Estimated by a model fitted to DFT

I4/mmm In (110) deposited on I4/mmm BaO2 (110) by ML-r2SCAN+rVV10 (remark: this method failed a lab check: work of separation) → ideal work of separation 0.46 J m⁻²